Machine-learning estimates, not calculations

We ran ML-estimated r2SCAN+rVV10 on monoclinic Ta2Te3(20-1) on top of hexagonal cobalt(0001) and found that its work of separation per unit area is 1.09 J m⁻².
We ran ML-estimated r2SCAN+rVV10 on cubic LaNi2(111) on top of cubic xenon(100) (remark: this method failed a lab check: work of separation) and found that its work of separation per unit area is 0.17 J m⁻².
When cubic trivanadium silicide (100) on top of tetragonal TiGa3(101) is calculated with ML-estimated r2SCAN+rVV10, the work of separation per unit area is 3.64 J m⁻².
When hexagonal tungsten diboride (0001) on top of orthorhombic barium carbonate (100) is calculated with ML-estimated r2SCAN+rVV10 (remark: this method failed a lab check: work of separation), the work of separation per unit area is 1.14 J m⁻².